hexagonal WC(10-10) on zircon-type TaBO4(110)
functional: ML-r2SCAN+rVV10
interfacial dipole shift: -0.19 eV

Ba4Ga3Pd in No. 8
functional: ML-DFT (r2SCAN)
Im ε_inter at ħω = 1 eV: 23.7

Ca3Hf4O21Ta4 in No. 142
functional: ML-DFT (r2SCAN)
m_e* along c: 4.9 m_0

CsRbAuP in P21/m
functional: ML-r2SCAN+rVV10
predicted energy gap including spin-orbit interaction: 0.88 eV

BPt2Sc2Zn3 in No. 82
functional: ML-DFT (r2SCAN)
reflectance at 550 nm: 51.1 %

orthorhombic O5Tb2Ti, for T = 300 K
functional: ML-DFT (r2SCAN)
phonon thermal diffusivity: 3.13 mm²/s

Po24H12Pb3C2O15 in P21
functional: ML-r2SCAN and r2SCAN+rVV10
n: 3.04

BaGeO8P2 in No. 12
functional: ML-DFT (r2SCAN)
wavenumber of the highest-lying longitudinal polar phonon: 1230 1/cm